Formula  Symmetry  Theory  Remark  Estimated bandgap energy [eV]
C<sub>19</sub>H<sub>16</sub>ClTeO<sub>2</sub>  P-1  ML-HSE06  -  2.8
BaIn2HfN4  Cmcm  ML-HSE06  -  2.2
KCaV<sub>4</sub>Cl<sub>12</sub>O<sub>3</sub>  C2/c  ML-HSE06  -  1.6
C8H7EuO9S  P-1  ML-HSE06  -  2.2
Rb<sub>2</sub>Mg<sub>2</sub>OS<sub>2</sub>  C2/m  ML-HSE06  -  4.0
Ca<sub>3</sub>Hf<sub>4</sub>Sc<sub>3</sub>Ta<sub>2</sub>N<sub>9</sub>O<sub>3</sub>  P4/mmm  ML-HSE06  -  0.0
HDySe2  R-3m  ML-HSE06  4f levels left out  2.7
Cr<sub>4</sub>Nb<sub>4</sub>O<sub>13</sub>  P-1  ML-HSE06  -  1.2
C<sub>8</sub>H<sub>11</sub>FN<sub>6</sub>O<sub>7</sub>  Cc  ML-DD-r2SCANH  -  6.5
rubidium niobate  I4<sub>1</sub>/a  ML-HSE06  -  5.5
K2SiTe3  C2/m  ML-HSE06  -  1.8
AgBiCl<sub>4</sub>  P2<sub>1</sub>2<sub>1</sub>2  an ML model of an optimally tuned hybrid with spin-orbit coupling  -  4.0